Estimates, from a fitted model

# ML-estimated band gap [electron volts]; ML-estimated Debye temperature Θ_D [kelvins]; ML-estimated room-temperature thermal conductivity [W/mK]; ML-estimated melting point T_m [kelvins]
La$_3$AsO$_7$ (#2): 4.69 382 1.98 2001
Ge$_{0.8}$Pb$_{0.2}$Se: 0.92 191 0.68 832
LiH$_3$(TiO$_3$)$_2$: 3.73 533 1.88 984
Ta$_2$FeO$_5$ (#63): 1.75 410 3.03 1907
Al0.2In0.8NO0.05 (P63mc): 1.69 433 19.2 1800
RbNS2O7: 4.03 243 1.40 561
MoO$_{2.7}$F$_{0.3}$: 2.74 364 3.59 1117
LaSBr: 3.67 224 1.09 1506
K$_{0.98}$Rb$_{0.02}$C: 4.34 225 2.51 884
Ag$_3$SeBr: 0.83 143 0.312 898
RbHgSb$_{0.6}$Bi$_{0.4}$Se$_3$: 1.46 135 0.291 835
SrK$_4$(BO$_3$)$_2$: 4.93 329 1.48 1281
K$_2$PdBr$_{2.83}$Cl$_{1.17}$: 1.70 158 1.03 733
Rh$_{1.78}$Ru$_{0.22}$O$_3$: 1.02 439 11.6 1627
GaSb0.78As0.22: 0.65 282 10.3 1042
Ge$_{0.53}$Sn$_{0.47}$O$_2$: 4.00 617 35.4 1700
Ag2BeSe4Si: 2.77 222 0.52 1112
P$_2$O$_2$(S$_2$O$_5$)(SO$_3$)$_2$: 4.88 245 3.59 368
Hg$_{0.4}$Zn$_{0.6}$Se: 1.00 201 1.08 1313
Rb6BaY4I18Cl2: 3.49 119 0.380 920
cesium metaphosphate: 7.29 229 1.53 981
Ca3Al1.9Co0.1H12O12: 4.94 539 2.31 889
Bi$_6$Cu$_{2.94}$S$_{10}$As$_{0.06}$I: 0.77 196 0.490 1001
Cu$_{0.5}$GePb$_{1.645}$Sn$_{0.105}$S$_4$: 1.52 208 0.56 1027
In$_{0.7}$Ga$_{0.3}$Sb (#216): 0.26 219 6.5 823
Ba$_6$Al$_4$B$_{14}$Te$_{33}$: 1.50 165 1.05 1049
GaSBr: 3.61 189 2.19 846
Mn(BiS$_2$)$_2$: 0.82 190 1.03 1101
BiTeSe$_2$P: 0.61 169 0.75 799
NaGeSbS$_4$: 2.27 213 1.00 820
La$_2$Ga$_{0.33}$Sb$_{0.99}$Ta$_{0.01}$S$_5$: 1.85 258 0.93 1426
CdSiMoAs$_2$P$_2$: 0.97 303 3.80 1222